Estimates, from a fitted model

By comparison, the ML-estimated linear thermal expansion coefficient of Zr3Si0.52Ge0.48C2 is 7.6 ppm/K.